Estimates, from a fitted model

Columns: ML-estimated formation enthalpy [eV/atom]; ML-estimated atomic volume Ω [Å³]
ThP2 = -1.2 21.5
PoS2 (Fm-3m, No. 225) = -0.05 25.4
PoGe = -0.15 29.0
Pa2Rb2Br6O3 = -2.5 29.3
Ca8UNb4SeO24 = -3.0 13.26
ThAu3 = -0.63 20.8